CsHg2Cl4 [P-1, triclinic] by ML-DFT-HSE06 -> refractive index 1.85
BaKScSe2S [C2] by ML-DFT-HSE06 -> refractive index 2.20
BaBe3O4 [P-62c, hexagonal] by ML-DFT-r2SCAN -> refractive index 1.80
La8CoAl7O24 [Pm-3m] by ML-HSE06, of the electrons alone, at long wavelengths -> refractive index 2.08